Rough figures, taken from calculations and perturbed at random

approximate HSE06 gives Al in place of one C atom paired with Al at a C site in cubic diamond (C) a thermodynamic charge transition level (-1/-2) from the valence band of 4.45 eV.
approximate HSE06 predicts that Ge on Zr's site next to La on Zr's site in monoclinic ZrO2 has a ε(-1/-3) above the valence band maximum of 3.75 eV.
approximate HSE06 gives C on O's site next to Ca on Al's site in corundum (Al2O3) (remark: C_O–Ca_Al(-3) has rearranged away from the named sites) an association energy for C_O(-2) + Ca_Al(-1) → C_O–Ca_Al(-3) of -0.39 eV.
approximate HSE06 predicts that the first-neighbour pair formed by Zr on the Ga sublattice and In at a site normally held by Ga in beta-Ga2O3 [C2/m] has a binding energy associated with In_Ga(0) + Zr_Ga(+1) → In_Ga–Zr_Ga(+1) of -0.24 eV.